All results below come from a machine-learned surrogate that estimates what the named method would give; none is a calculation or measurement. Some random noise has been added.

The complex binding energy (isolated defects minus complex) for neutral pair from neutral constituents for the Ag-O pair (Agᵢ–O_As) in CuAu-I ordered InGaAs₂ (P-4m2, atomically ordered alloy), according to estimated HSE06, is 0.3 eV.
Method: estimated HSE06; property: binding energy (positive if they attract) (between neutral defects); structure: a Be–W defect pair (Be_Si–W_Si) in 4H-silicon carbide; value: 1.9 eV.
The estimated HSE06 functional places the pairing energy for neutral pair from neutral constituents (isolated defects minus complex) for arsenic incorporated on the oxygen sublattice adjacent to silicon incorporated on the oxygen sublattice in ordered Hf$_{0.5}$Zr$_{0.5}$O$_2$ (Pc, alloy with ordered site occupancy) at 0.8 eV.
System: H on O's site next to Te on O's site in theta-Al2O3 (C2/m); functional: estimated HSE06; binding energy (positive if they attract) (between neutral defects): -0.2 eV.
The estimated HSE06 result for the binding energy (positive if they attract) (between neutral defects) of the V_O–Ru_i center in monoclinic zirconia (#14) is 2.1 eV.
For a pair made of a bismuth substitutional on copper and scandium at an interstitial site (Bi_Cu–Sc_i) in cuprite (Cu2O), we find the estimated HSE06 association energy (neutral defects, isolated defects minus complex) to be about 1.40 eV.
Applied to a Ni interstitial defect neighboring F replacing P (Ni(i)–F(P)) in GaP, estimated HSE06 gives the Eb (neutral pair from neutral constituents, isolated defects minus complex) as 1.84 eV.
If estimated HSE06 is used for the Ti–vacancy complex (Ti_{i}–Vac_{As}) in CuAu-I ordered In0.5Ga0.5As (an ordered alloy), the resulting binding energy (neutral defects, positive = bound) is 1.42 eV.
In the estimated HSE06 description of a vacancy of Zn next to Sb on Se's site in zinc-blende ZnSe (F-43m), the binding energy of the complex (positive if bound) for neutral defects is 1.50 eV.
The binding energy of the complex (neutral defects, energy cost of separating the pair) for C on the Cu site adjacent to interstitial Cl in Cu2O (cuprous oxide) (Pn-3m), according to estimated HSE06, is 1.46 eV.
In the estimated HSE06 description of the W_i-Ag_i associate in B3 aluminium arsenide, the binding energy of the complex for neutral pair from neutral constituents (isolated defects minus complex) is 0.3 eV.
If estimated HSE06 is used for a vacancy of O next to Ge on Al's site in α-Al2O3 (R-3c), the resulting Eb (positive means attraction) for neutral pair from neutral constituents is 2.3 eV.
In the estimated HSE06 description of a calcium–vacancy defect pair (Ca_In–Va_O) in bixbyite In2O3 (Ia-3), the pairing energy for neutral pair from neutral constituents (positive means attraction) is about 3.1 eV.
Estimated HSE06 puts the binding energy (positive if they attract) (between neutral defects) for Pd on Cd's site next to interstitial Ni in zinc-blende CdTe (F-43m) at about 1.05 eV.
